Learned estimates of DFT results for known or invented materials (not simulated directly):

Crystal, Symmetry, Functional, Hole polaron binding [meV]
Bi1 O8 Tl1 W2, No. 15, ML-DFT (r2SCAN), 169
Ca1 Nb2 O4, No. 57, ML-DFT (r2SCAN), 33
Lu6MoO12, R-3, ML-DFT (r2SCAN), 318
ordered Mg₀.₅Cd₀.₅O, No. 6, ML-r2SCAN+rVV10 and r2SCAN, 199
Cs7 Rb14 S31 Sb2 V7, No. 160, ML-r2SCAN+rVV10 and r2SCAN, 129
C₁₃H₈ClNO₃, No. 2, ML-DFT (r2SCAN), 138
Al2 Li1 Sb1 Te2, No. 160, ML-DFT (r2SCAN), 19.5
MgHgTe2, I-42d, ML-DFT (r2SCAN), 20.6
Mg1 S4 Ta2, No. 58, ML-DFT (r2SCAN), 7.9
Sr3B2N4, Immm, ML-DFT (r2SCAN), 158
Mg1 O3 Zn2, No. 44, ML-DFT (r2SCAN), 205
H6 Ir1 Li1 Mg1, No. 163, ML-DFT (r2SCAN), 205
TaPtAl, F-43m, ML-DFT (r2SCAN), 5.2
La2O2(SeO4), Fmmm, ML-DFT (r2SCAN), 287
BaSrYSbO6, F-43m, ML-DFT (r2SCAN), 305
ordered Mg₀.₅Cd₀.₅Se, No. 8, ML-r2SCAN+rVV10 and r2SCAN, 42
Y2Sc3In15Se18S12, P21/m, ML-DFT (r2SCAN), 53
C1 Mg1 N2, No. 119, ML-DFT (r2SCAN), 254
Al5 Be15 In5 S12 Se18, No. 2, ML-DFT (r2SCAN), 65
Ag1 Al1 O1 Se1, No. 24, ML-DFT (r2SCAN), 71
Ra2Mg3Si2N6, Cmce, ML-DFT (r2SCAN), 162
Be9 Hg5 Ni1 O15, No. 44, ML-DFT (r2SCAN), 193
Fr6 Se4 Zn1, No. 186, ML-r2SCAN+rVV10 and r2SCAN, 68
Cd4MgSe5, I-4, ML-DFT (r2SCAN), 32